Estimates, from a fitted model

compound | ML-estimated Young's modulus [GPa]
Sn0.98Ge0.02: 52
CuSn2: 80
Ti7V3C7N3: 460
Ag0.97Pd0.03: 90
ScC0.245O0.735 (Fm-3m, #225): 290
Zn2YCu3O7: 140
CaZr3AsN3: 240
Ti0.94Mo0.06C: 460
Ta0.26Mn2.74: 210
Zr7Nb3C7O3: 350
Y2AlNi9: 180
B0.2Al0.8P: 140
MnNiH4: 110
SmPd2Si0.74As1.26: 130
Ti0.4968V0.0432Co0.37Al0.09: 170
Al0.4Pt3.6: 200